These notes report only estimates from a machine-learned model of what the named methods would give, not calculations or measurements. Some random noise has been added.

[ML-estimated r2SCAN meta-GGA] The interface segregation energy for an interstitial Cu atom at the Si(111) face beneath a layer of Mo3Si (A15) (remark: an idealized interface) is -1.4 eV.
The table lists the ML-estimated r2SCAN meta-GGA segregation energy (negative when the best interface site is more stable than a site inside the semiconductor) for one S atom in place of a host Si atom at the Si(001) face beneath a layer of NbGe2 (remark: an idealized interface) as -2.5 eV.
In the ML-estimated r2SCAN meta-GGA description of Ni at an interstitial site at the interface of Ru (hcp) on Ge(001) (remark: an idealized interface), the segregation energy (final minus initial energy as the dopant leaves the semiconductor interior for the best interface site) is about -1.4 eV.
The entry for interstitial Zr at the interface between Y3Si5 and Ge(110) (remark: an idealized interface) records the ML-estimated r2SCAN meta-GGA segregation energy (dopant energy at the best interface site minus that inside the semiconductor) as about -3.0 eV.
Question: For the PdGe/Si(111) heterointerface hosting an interstitial Cr atom (remark: an idealized interface), what is the energy of segregation (dopant at the optimal interface site minus dopant in the semiconductor) in ML-estimated r2SCAN meta-GGA? Answer: -1.7 eV.
We report the ML-estimated r2SCAN meta-GGA dopant segregation energy for Ti at an interstitial site at the PdGa/Si(001) interface (remark: an idealized interface) as -1.61 eV.
Entry for Zn on a host lattice site at the buried interface of Ta2Ni-covered Si(111) (remark: an idealized interface): ML-estimated r2SCAN meta-GGA segregation energy (dopant energy at the best interface site minus that inside the semiconductor) = -1.8 eV.
